The numbers that follow are not calculations or measurements: all are machine-learned estimates of what the specified method would give. Some random noise has been added.

Property: interface segregation energy (lowest-energy interface site minus semiconductor bulk site); system: the YH2 (relaxed from COD 9009050)/Si(001) heterointerface hosting the Hf interstitial (remark: an idealized interface); estimated r2SCAN meta-GGA value: about -1.7 eV.
What does estimated HSE06 hybrid DFT give for the binding energy (positive if they attract) (between neutral defects) of a pair made of a substitutional Re impurity and Ru at an interstitial site in germanium? about 1.80 eV.
Evaluating the interfacial segregation energy (energy at the preferred interface site, taking the semiconductor interior as zero) for an interface between Ca and SiGe(110) containing a substitutional Sb atom (remark: an idealized interface) with estimated r2SCAN meta-GGA gives -1.66 eV.
Entry for Ag(111) on HfO2(101) (tetragonal zirconia type) with F impurities at 8.9e14 cm⁻² trapped beneath the film (remark: this method failed a lab check: a work of adhesion's change between two substrates): estimated r2SCAN+rVV10 work of adhesion (energy per area to part the interface into relaxed surfaces, leaving the impurity where the energy is lower) = 1.8 J m-2.
[estimated HSE06 hybrid DFT] The binding energy (positive if they attract) (between neutral defects) for interstitial Cl next to interstitial H in β-Ga2O3 (C2/m) is 2.06 eV.
Q: What is the estimated HSE06 hybrid DFT binding energy (positive if they attract) (between neutral defects) for a B dopant on a Hf site next to an interstitial vanadium atom in o-hafnia (Pca2_1)? A: 6.43 eV.
The predicted relaxed work of separation (cost per unit area of detaching the film, with the impurity on the more favourable face) for an overlayer of Pt(111) on HfO2(001) (baddeleyite type) with B at 12.3 atoms per nm² at the buried interface (remark: not checked against measurements), using estimated r2SCAN meta-GGA, is 1.3 J m-2.
We report the estimated r2SCAN meta-GGA solute segregation energy (energy with the dopant at its preferred interface site less that with it in the semiconductor) for C at an interstitial site at the plane of contact between TiC (rock salt) and Si(111) (remark: an idealized interface) as -3.2 eV.
Note that the estimated r2SCAN meta-GGA interfacial work of separation for Ti-terminated 211 MAX-structured Ti2AlC(0001) covered first with S at an areal density of 10.6 nm^-2 and then with Pt(111) (remark: not checked against measurements) is about 0.7 J m-2.
This section concerns As on Te's site next to Ta on Cd's site in zinc-blende CdTe (F-43m), whose association energy (neutral defects, positive means attraction) in estimated HSE06 hybrid DFT is about 2.0 eV.
System: a C–Ag defect pair (C_i–Ag_i) in cubic Sc2O3 (Ia-3); functional: estimated HSE06 hybrid DFT; pair binding energy (energy released on pairing) for neutral defects: 3.6 eV.
